Machine-learning estimates, not calculations

Ta, Li on the Ta site paired with a Ta vacancy, bcc by surrogate r2SCAN -> migration barrier 0.8 eV
wurtzite AlN, Sc on Al's site next to interstitial Ni by surrogate HSE06 -> binding energy at E_F = the conduction band's bottom 0.61 eV
zinc-blende GaAs in F-43m, As on Ga's site next to In on Ga's site by ML-predicted HSE06 -> energy released by the reaction As_Ga(0) + In_Ga(0) → As_Ga–In_Ga(0) 0.08 eV
Ge, Au on a lattice site next to interstitial vanadium by ML-predicted hybrid DFT (HSE06) -> binding energy E_b (> 0 is attractive) for Au_Ge^{-1} + vanadium_i^{+2} ⇌ (Au_Ge-vanadium_i)^{+1} 1.27 eV
zinc-blende ZnTe, Ga_Te–V_Te complex in the -1 charge state by ML-predicted HSE06 -> diffusion barrier 1.91 eV
2H-WSe2 in P63/mmc, first-neighbour pair formed by one Nb atom in place of a host W atom and O at an interstitial site by ML-estimated HSE06 -> binding energy for E_F pinned at the conduction band's bottom -0.26 eV
Hf0.5Zr0.5O2 in hafnia's polar orthorhombic form, with Hf and Zr in alternate (001) planes, Mn_i-O_i pair by ML-estimated HSE06 (remark: shallow levels aren't counted) -> transition level above valence band (+4/+3) 1.24 eV
c-Si, Mn_i-Ni_i complex by ML-estimated HSE06 -> binding energy (positive if they attract) (Fermi level at mid-gap) 0.32 eV
zinc-blende AlAs, interstitial Cu beside S substituting for As by ML-estimated HSE06 -> binding energy (positive if they attract) (Fermi level at mid-gap) -0.36 eV
rutile TiO2, substitutional W on the Ti site adjacent to a single Mg atom replacing Ti by estimated HSE06 -> binding energy (positive if they attract) (Mg_Ti(-2) + W_Ti(+2) → Mg_Ti–W_Ti(0)) 0.34 eV
α-Al2O3, Sr atom occupying an Al site beside Li on the Al site by estimated HSE06 -> binding energy of the pair in charge state +2 1.63 eV
4H-SiC, Br-on-C substitution adjacent to Cl on the C sublattice by ML-predicted HSE06 -> binding energy (positive if they attract) (Br_C(+3) + Cl_C(+3) → Br_C–Cl_C(+6)) -3.01 eV